Properties predicted by machine learning for materials that may not exist.

formula; space group; method; result
cesium silver bismuth oxide (CsAgBi2O4); C2/m; ML-DFT-HSE06; optical permittivity ε_opt 4.3
lithium nickel oxide (Li3NiO3); Pnnm; ML-r²SCAN+U and HSE06; optical permittivity ε_opt 3.7
titanium sulfide (TiS2); P2_1/m; ML-DFT-HSE06; optical permittivity ε_opt 13
PoS6Sn2; P-31m; ML-DFT-r2SCAN; optical permittivity ε_opt 9
titanium aluminum chromium oxide (TiAl3CrO8); Pmn2_1; ML-r²SCANh; optical permittivity ε_opt 3.9
GeK6O7Si; P4_2/mnm; ML-DFT-r2SCAN; clamped-ion permittivity ε∞ computed with the r2SCAN functional 2.5
La6O10; P-1; ML-DFT-HSE06; optical permittivity ε_opt 3.9
CsLiBaBr4; P21/m; ML-r²SCAN and r²SCAN+rVV10; optical permittivity ε_opt 3.0
KZnCu2F7; Cc; ML-r²SCAN+U and HSE06; optical permittivity ε_opt 2.2
BCuS2; P2_1; ML-DFT-r2SCAN; optical permittivity ε_opt 8
AgH17C10N10O3; P1; ML-DFT-HSE06; optical permittivity ε_opt 2.7
Ba7CuGe8P13; Pm-3n; ML-DFT-r2SCAN; clamped-ion permittivity ε∞ computed with the r2SCAN functional 11
Cs2Na2Sc2PdF12; C2/c; ML-DFT-r2SCAN; optical permittivity ε_opt 2.3
nickel iron tin oxide (Ni3Fe2SnO8); P2/m; ML-DFT-HSE06; optical permittivity ε_opt 4.7
CuMg23Mo7N32Re; P1; ML-DFT-r2SCAN; clamped-ion permittivity ε∞ computed with the r2SCAN functional 5.6
trigonal F6GeK2; -; ML-DFT-r2SCAN; clamped-ion permittivity ε∞ computed with the r2SCAN functional 2.0
MnSiO3; C2/c; ML-DFT-HSE06; optical permittivity ε_opt 3.0
NaO5SiV; C2/c; ML-DFT-r2SCAN; clamped-ion permittivity ε∞ computed with the r2SCAN functional 4.9
Mg3O9S2; P2_1/m; ML-DFT-HSE06; optical permittivity ε_opt 2.4
Pb3WO6; C2/c; ML-r²SCAN and r²SCAN+rVV10; optical permittivity ε_opt 5.1
HgMnO6Te; P312; ML-r²SCAN+U and HSE06; optical permittivity ε_opt 4.9
B2C3NNa; I-42d; ML-DFT-HSE06; optical permittivity ε_opt 6.4
scandium zirconium oxide (Sc2ZrO5); Pnma; ML-DFT-HSE06; optical permittivity ε_opt 4.7
F4GeOSr; Pbcm; ML-DFT-HSE06; optical permittivity ε_opt 2.4